Estimates, from a fitted model

# ML-estimated melting point T_m [K]; ML-estimated Debye temperature θ_D [K]; ML-estimated bulk modulus [GPa]
PTe5 is 581 130 20.5
Na1.9Tl0.1Al2GeSe6 is 920 194 22.5
Ge6H15C19S4N is 559 218 10.9
YLu3Co5 is 1369 238 94
Gd3Ir is 1435 163 57
CdRh2Se4 is 1411 220 96
Rh2GeO4 is 1621 432 204
ZrCdO3 is 2092 432 159
Rb2LaCl5 is 950 190 20.1
Ag3SeF7 is 570 165 30.8
Cl6S3Tb4 is 1211 233 49.6
Cs2SmClO6 is 1054 276 56
Ce3Al6SiPt5 is 1715 250 124
BBr11K4Pt2 is 692 128 15.0
CdTeCrO6 is 1395 410 135
YbIO3 is 1379 264 70
Fe4Ag6Sn3Se13 is 973 182 48.5
Ag2ZnGeS4 is 1175 254 62
FBr is 250 144 9.6
Tb26Al9V8 is 1248 222 58
ZrH8O6 is 641 439 37.8
Ti23B6 is 1798 514 134
W3In (Pm-3n, no. 223) is 2309 335 244
Pt2NiSi is 1488 310 237
KSrI3 is 807 125 14.5
Gd3Ir5O12 is 1944 342 189
SrGa4Se7 is 1260 226 40.4
ScCu2F7 is 1092 354 40.9
EuO2 is 2088 386 167
In2Sn (Fm-3m, no. 225) is 383 118 41.4
Li6Ce2FeSb5 is 1219 257 44.7
ScBi is 1947 220 60